Neural-network predictions (not calculations)

## a-Pb0.47In0.13As0.4
ML-r²SCAN+rVV10 results
remark: a learned potential made the glass
Young's modulus: 31.1 GPa

## a-La0.85Hf0.15O1.57
ML-r²SCAN+rVV10 results
remark: a learned potential made the glass
Young's modulus: 84 GPa

## a-Lu0.5B0.36Si0.14O1.57
ML-r²SCAN+rVV10 results
remark: a learned potential made the glass
Young's modulus: 91 GPa

## amorphous silicon boron oxynitride (B/(Si+B) = 0.26, N/(N+O) = 0.83)
ML-r²SCAN+rVV10 results
remark: a learned potential made the glass
Young's modulus: 213 GPa

## a-As0.04Te0.58Se0.38
ML-r²SCAN+rVV10 results
remark: a learned potential made the glass
Young's modulus: 17.2 GPa

## a-Hf0.4Y0.41Ti0.19O1.795
ML-r²SCAN+rVV10 results
remark: a learned potential made the glass
Young's modulus: 130 GPa

## a-W0.69Zr0.31O2.69
ML-r²SCAN+rVV10 results
remark: a learned potential made the glass
Young's modulus: 47.7 GPa

## amorphous Al78Hf13Si9 oxynitride with 83% N
ML-r²SCAN+rVV10 results
remark: a learned potential made the glass
Young's modulus: 216 GPa

## a-Ga0.36Ta0.15Ge0.08Te0.41
ML-r²SCAN+rVV10 results
remark: a learned potential made the glass
Young's modulus: 46.1 GPa

## a-Zn0.4Si0.31Nb0.2Sr0.09O1.61
ML-r²SCAN+rVV10 results
remark: a learned potential made the glass
Young's modulus: 74 GPa

## amorphous silicon calcium oxynitride (Ca/(Si+Ca) = 0.34, N/(N+O) = 0.34)
ML-r²SCAN+rVV10 results
remark: a learned potential made the glass
Young's modulus: 103 GPa

## a-Ga0.43Si0.3Zn0.27O1.515
ML-r²SCAN+rVV10 results
remark: a learned potential made the glass
Young's modulus: 85 GPa

## Ni0.83Zr0.08B0.09 metallic glass
ML-r2SCAN results
remark: a learned potential made the glass; the modulus is about 15% above a fully relaxed glass's
Young's modulus: 124 GPa

## amorphous hafnium yttrium bismuth oxynitride (Y/(Hf+Y+Bi) = 0.31, Bi/(Hf+Y+Bi) = 0.19, N/(N+O) = 0.14)
ML-r²SCAN+rVV10 results
remark: a learned potential made the glass
Young's modulus: 113 GPa

## amorphous C67Si17Ta10H6 at 2.512 g/cm³
ML-r²SCAN+rVV10 results
remark: a learned potential made the glass
Young's modulus: 232 GPa

## amorphous B33Ca32Hf23P12
ML-r2SCAN results
remark: a learned potential made the glass; the modulus is about 15% above a fully relaxed glass's
Young's modulus: 56 GPa

## a-Zr0.65La0.27Si0.08O1.865
ML-r²SCAN+rVV10 results
remark: a learned potential made the glass
Young's modulus: 113 GPa

## amorphous niobium silicon oxynitride (Si/(Nb+Si) = 0.03, N/(N+O) = 0.17)
ML-r²SCAN+rVV10 results
remark: a learned potential made the glass
Young's modulus: 90 GPa

## a-Ge0.23Te0.33S0.44
ML-r²SCAN+rVV10 results
remark: a learned potential made the glass
Young's modulus: 17.2 GPa

## amorphous Ta66Se34 oxide
ML-r²SCAN+rVV10 results
remark: a learned potential made the glass
Young's modulus: 72 GPa

## a-In0.57Bi0.32Sn0.11O1.555
ML-r²SCAN+rVV10 results
remark: a learned potential made the glass
Young's modulus: 78 GPa

## a-Ga0.05B0.93P0.02
ML-r²SCAN+rVV10 results
remark: a learned potential made the glass
Young's modulus: 208 GPa

## a-Ga0.57Ti0.43O1.715
ML-r²SCAN+rVV10 results
remark: a learned potential made the glass
Young's modulus: 113 GPa

## amorphous Nb49Ta44Si7 oxide
ML-r²SCAN+rVV10 results
remark: a learned potential made the glass
Young's modulus: 74 GPa

## amorphous Ge14Se67Te19
ML-r²SCAN+rVV10 results
remark: a learned potential made the glass
Young's modulus: 14.4 GPa

## a-Ta0.75Y0.2B0.05O2.25
ML-r²SCAN+rVV10 results
remark: a learned potential made the glass
Young's modulus: 93 GPa

## a-In0.34Ge0.34Ga0.32O1.67
ML-r²SCAN+rVV10 results
remark: a learned potential made the glass
Young's modulus: 96 GPa

## amorphous Hf47La28Al25 oxide
ML-r²SCAN+rVV10 results
remark: a learned potential made the glass
Young's modulus: 118 GPa

## a-N-Si-H-C (23 at.% Si, 19 at.% H and 19 at.% C, balance N, ρ = 2.621 g/cm³)
ML-r²SCAN+rVV10 results
remark: a learned potential made the glass
Young's modulus: 202 GPa

## Mn0.79B0.16C0.05 metallic glass
ML-r2SCAN results
remark: a learned potential made the glass; the modulus is about 15% above a fully relaxed glass's
Young's modulus: 129 GPa

## amorphous As15Si12S73
ML-r²SCAN+rVV10 results
remark: a learned potential made the glass
Young's modulus: 11.3 GPa

## a-Ti0.78Nb0.22O2.11
ML-r²SCAN+rVV10 results
remark: a learned potential made the glass
Young's modulus: 111 GPa